Estimates, from a fitted model

Columns: ML-estimated ΔH_f [eV/atom]; ML-estimated compression modulus [gigapascals]; ML-estimated Vickers hardness H_V [HV]
Zn3Ir4F18 | -1.86, 50.0, 441
PtSi2 | -0.44, 171, 1047
Ce2Se2C2 | -1.27, 63, 467
BrPt | -0.21, 29.7, 102
AsIr | -0.33, 201, 749
TiAlNiO4F | -2.88, 151, 1002
CuH6WO7 [Cc] | -1.30, 42.9, 305
Nb9.3Ni3.7 [R-3m] | -0.12, 205, 837
PtSe | -0.32, 104, 270
Rb11O3 | -0.70, 6.0, 38.8
Ti3Pt4 | -0.90, 208, 589
SnSb6Se10 | -0.28, 37.4, 84
Fe4GeO4 [Cmc21, No. 36] | -1.36, 139, 743
V2InC | -0.38, 167, 560
As3Sb3S4I10 | -0.24, 13.3, 57
Sr3ZrSe5 | -2.03, 45.0, 243
SmOs2 | -0.21, 202, 759
RbErF4 | -3.97, 48.1, 163
CoTeH6O7 | -1.11, 48.9, 196
Sr5Te2Se3O15 | -2.12, 48.5, 305
bismuth selenide chloride (BiSeCl) | -0.67, 30.0, 81
KSrSiO3F | -3.25, 64, 468
KH3SO5 | -1.52, 23.0, 94
KPWO6 | -2.41, 60, 476